According to ML-r2SCAN, Cs8KNaPu6O24 (Im-3m) has a ΔH_f of -2.46 eV atom⁻¹.